Estimated by a model fitted to DFT

formula  symmetry  system  method  remark  result
polar orthorhombic HfO2  -  F_O-Nb_Hf complex  estimated HSE06  shallow levels aren't counted  ε(0/-2) − E_V 5.39 eV
SiC  F-43m  Mn_int carrying total charge 0, 3C  surrogate r2SCAN  -  migration barrier 1.93 eV
bulk hexagonal BN  -  O on N's site next to P on N's site  estimated HSE06  -  binding energy when E_F lies at the valence band's top -0.44 eV
cubic BAs  -  S_As-Fe_i complex  surrogate HSE06  -  binding energy (positive if they attract) (S_As(+1) + Fe_i(+1) → S_As–Fe_i(+2)) -0.39 eV
zinc-blende GaP  -  Si_int [+1]  ML-predicted HSE06  -  energy barrier for diffusion (excluding formation) 1.01 eV
zinc-blende CdTe  -  C-on-Te substitution and one Cl atom in place of a host Te atom side by side  surrogate HSE06  -  binding energy (positive if they attract) (C_Te(-2) + Cl_Te(+1) → C_Te–Cl_Te(-1)) 0.59 eV
ZnSe  -  -2 state of Sn_Zn with a neighbouring V_Zn, zinc-blende  ML-estimated r2SCAN  -  long-range migration barrier 1.59 eV
alpha-Al2O3  R-3c  complex of a tellurium atom occupying an oxygen site and titanium replacing an aluminum atom  estimated HSE06  -  binding energy (Fermi level at mid-gap) 0.73 eV
TiO2  I41/amd  interstitially diffusing Au carrying total charge +2, anatase  ML-HSE06  -  energy barrier for diffusion (excluding formation) 1.44 eV
monoclinic ZrO2  -  substitutional Be on the Zr site and substitutional C on the O site side by side  ML-estimated HSE06  shallow levels aren't counted  location of ε(+4/+2) above the valence band edge 2.54 eV
bulk 2H-MoS2  -  chlorine interstitial beside magnesium replacing a molybdenum atom  ML-HSE06  shallow levels aren't counted  transition level for -1/-2 relative to the VBM 0.92 eV
A-type La2O3  -  Ge on the La site paired with substitutional Na on the La sublattice  ML-predicted HSE06  -  stabilization energy of the pair in Ge_La(-3) + Na_La(-2) → Ge_La–Na_La(-5) -0.48 eV